## Ba₈Y₇Cu₉O₂₄ [#160]
ML-r²SCAN results
predicted change in the smallest direct energy gap per unit volumetric strain: -1.6 eV

## InTaF₆ [#148]
ML-r2SCAN+U results
predicted change in the smallest direct energy gap per unit volumetric strain: 4.7 eV

## Na2Cd3F8 [R-3m]
ML-r²SCAN results
predicted change in the smallest direct energy gap per unit volumetric strain: -0.8 eV

## SrNb(CO₃)₂ [#2]
ML-r²SCAN results
predicted change in the smallest direct energy gap per unit volumetric strain: 1.3 eV

## C₉H₈O₄Se [#1]
ML-r2SCAN+rVV10 results
predicted change in the smallest direct energy gap per unit volumetric strain: 1.7 eV

## Ti₇O₈N₄ [#1]
ML-r²SCAN results
predicted change in the smallest direct energy gap per unit volumetric strain: 0.0 eV

## Y₄MnOS₆ [#186]
ML-r²SCAN results
predicted change in the smallest direct energy gap per unit volumetric strain: 2.9 eV

## Mg₃SnSe₂F₆ [#164]
ML-r²SCAN results
predicted change in the smallest direct energy gap per unit volumetric strain: -1.6 eV

## C₄H₁₈CaCl₂O₈ [#15]
ML-r2SCAN+rVV10 results
predicted change in the smallest direct energy gap per unit volumetric strain: -3.1 eV

## Sc₂Ta₂O₇ [#227]
ML-r2SCAN+U results
predicted change in the smallest direct energy gap per unit volumetric strain: 1.2 eV

## CoPSe₃S [#12]
ML-r2SCAN+rVV10 results
predicted change in the smallest direct energy gap per unit volumetric strain: 1.2 eV

## YCoF₆ [#148]
ML-r²SCAN results
predicted change in the smallest direct energy gap per unit volumetric strain: -0.1 eV

## C₄H₁₂N₂In₂Pd [#84]
ML-r2SCAN+rVV10 results
predicted change in the smallest direct energy gap per unit volumetric strain: 1.0 eV

## GaRuO₃ [#12]
ML-r²SCAN results
predicted change in the smallest direct energy gap per unit volumetric strain: 0.3 eV

## Hf₂Ag₄Hg₂Se₇S [#121]
ML-r2SCAN+rVV10 results
predicted change in the smallest direct energy gap per unit volumetric strain: -1.6 eV